Zn2Ba5Sb (I4/mcm) by ML-r2SCAN → DOS(E_F) (with SOC) 0.7 per eV per atom